| Formula | Symmetry | Theory | Remark | Result |
|---|---|---|---|---|
| K3Na3BrF7 | R3, no. 146 | ML-r2SCAN | - | m_h 15 m₀ |
| CuAu(101)/Ti2N(110) (anti-rutile structure) interface | - | ML-r2SCAN+rVV10 | this method failed a lab check | reversible work per unit area to separate the interface into two free surfaces 3.2 J/m² |
| Te0.64As0.18Ge0.09Se0.09 glass | - | an ML model of a learned potential | - | ρ 5.3 g/cc |
| AgGa2Al | R3m, no. 160 | ML-r2SCAN | - | compression modulus 77 GPa |
| Cu(001)/CaCO3(10−14) (calcite structure) interface | - | ML-r2SCAN+rVV10 with HSE06 band edges | - | Φ_Bn 3.5 eV |
| a-HfSiO4 covered by FeW | - | ML-r2SCAN | a learned potential made the glass | unrelaxed W_sep 1.8 J/m² |
| Th7TaN8 | Fm-3m, no. 225 | ML-r2SCAN | without LO-TO splitting | ω_max(Γ) 517 cm⁻¹ |
| Tm3VO7 | R3m, no. 160 | ML-HSE06 | - | electronic dielectric constant 3.7 |
| Co7Cu4Te2O15 | P63/m, no. 176 | ML-r2SCAN+U | - | average electron effective mass 1.2 m₀ |
| single-layer α-In2Se3 (tetrahedral In down) supported on Rh(110) | - | ML-r2SCAN+rVV10 with HSE06 band edges | this method failed a lab check | Φ_Bn 0.3 eV |
| aluminum silicon yttrium oxynitride glass (Si/(Al+Si+Y) = 0.45, Y/(Al+Si+Y) = 0.07, N/(N+O) = 0.72) | - | ML-r2SCAN with HSE06's shift | a learned potential made the glass; this method failed a lab check | estimated Tauc optical gap 4.5 eV |
| GaP0.625Sb0.375/AlP0.5625Sb0.4375 grown on Zn0.0625Cd0.9375S(110) | - | ML-HSE06 with spin–orbit coupling | this method failed a lab check | electron barrier from GaP0.625Sb0.375 into AlP0.5625Sb0.4375 0.0 eV |